Estimates from a network trained on simulations for known or invented materials

When amorphous B49Sn39Zn12 oxide is calculated with ML-r2SCAN+rVV10 (remark: a learned potential made the glass), the Young's modulus (Y) is 86 GPa.
We ran ML-r2SCAN+rVV10 on amorphous Zr57La27Y16 oxide (remark: a learned potential made the glass) and found that its Young's modulus (Y) is 115 GPa.
We ran ML-r2SCAN+rVV10 on amorphous P63Al37 oxynitride with 39% N (remark: a learned potential made the glass) and found that its Young's modulus (Y) is 130 GPa.
When amorphous B0.46Hf0.42Ca0.12O1.65 is calculated with ML-r2SCAN+rVV10 (remark: a learned potential made the glass), the Young's modulus (Y) is 92 GPa.
When amorphous Ta0.41Ti0.24Pb0.19Nb0.16O2.095 is calculated with ML-r2SCAN+rVV10 (remark: a learned potential made the glass), the Young's modulus (Y) is 73 GPa.
When amorphous Co78P9Si13 is calculated with ML-DFT (r2SCAN) (remark: a learned potential made the glass; the modulus is about 15% above a fully relaxed glass's), the Young's modulus (Y) is 168 GPa.
We ran ML-r2SCAN+rVV10 on amorphous Ta0.77Zn0.23O2.16 (remark: a learned potential made the glass) and found that its Young's modulus (Y) is 93 GPa.
When Ni0.76Ta0.21Co0.03 glass is calculated with ML-DFT (r2SCAN) (remark: a learned potential made the glass; the modulus is about 15% above a fully relaxed glass's), the Young's modulus (Y) is 144 GPa.